Estimates for ideal, clean interfaces

With ML-r2SCAN+rVV10, we obtain for the ZrN(100)/CaF2(110) interface (remark: this method failed a lab check: work of separation) an ideal work of separation (W_sep) of 0.93 J/m^2.
Calculations on Cu(001)/Fe2P-structured Pd2Si(0001) with ML-r2SCAN+rVV10 (remark: this method has passed no lab check, and failed one on pairs that react) yield a separation work of 2.85 J/m^2.
With ML-r2SCAN+rVV10, we obtain for P-6m2 MoC(11-20) on R32 Ni3S2(10-11) an ideal work of separation (W_sep) of 2.74 J/m^2.
With ML-r2SCAN+rVV10, we obtain for the ZrRu(110)/BaCl2(001) interface (remark: this method failed a lab check: work of separation) an ideal work of separation (W_sep) of 0.88 J/m^2.
Calculations on Na(110) on TiSi2(010) (C49 structure) with ML-r2SCAN+rVV10 (remark: this method has passed no lab check, and failed one on pairs that react) yield a separation work of 1.21 J/m^2.
Calculations on Fm-3m Th(111) on P63/mmc Mg(0001) with ML-r2SCAN+rVV10 yield an ideal work of separation (W_sep) of 1.65 J/m^2.
With ML-r2SCAN+rVV10, we obtain for Pnma ThS2(011) on P42/mnm MnF2(100) an ideal work of separation (W_sep) of 0.95 J/m^2.
Calculations on I4/mcm CuAl2(110) on Im-3m Li(110) with ML-r2SCAN+rVV10 yield an ideal work of separation (W_sep) of 1.91 J/m^2.
With ML-r2SCAN+rVV10, we obtain for the TaRu(101)/BaSi2O5(100) interface (remark: this method failed a lab check: work of separation) an ideal work of separation (W_sep) of 1.08 J/m^2.
With ML-r2SCAN+rVV10, we obtain for P-3m1 PtSe2(0001) on P-4m2 InGaP2(100) [zincblende (110)] (remark: this method failed a lab check: work of separation) an ideal work of separation (W_sep) of 0.33 J/m^2.
Calculations on the ScPd3(110)/CaO(100) interface with ML-r2SCAN+rVV10 (remark: this method failed a lab check: work of separation) yield an ideal work of separation (W_sep) of 1.19 J/m^2.
With ML-r2SCAN+rVV10, we obtain for Ni(111)/rock salt-structured TaC(110) (remark: this method has passed no lab check, and failed one on pairs that react) a separation work of 4.65 J/m^2.
Calculations on La(001)/Sr-terminated orthorhombic perovskite-structured SrHfO3(010) with ML-r2SCAN+rVV10 (remark: this method failed a lab check: a work of adhesion's change between two substrates) yield a separation work of 1.2 J/m^2.
With ML-r2SCAN+rVV10, we obtain for Fm-3m Pt(110) on I4/mmm Sr3Ti2O7(001) (remark: this method failed a lab check: work of separation) an ideal work of separation (W_sep) of 1.9 J/m^2.
Calculations on the HfH2(101)/hexagonal C(0001) interface with ML-r2SCAN+rVV10 yield an ideal work of separation (W_sep) of 0.43 J/m^2.
Calculations on I41/amd Sn(110) on Cmcm ZrSi2(001) with ML-r2SCAN+rVV10 yield an ideal work of separation (W_sep) of 1.55 J/m^2.